Machine-learning estimates, not calculations

compound	case	method	remark	+2/+1 level relative to the VBM [eV]
monoclinic HfO2	first-neighbour pair formed by interstitial Cr and Mn occupying one Hf site	ML-estimated HSE06	shallow levels aren't counted	1.9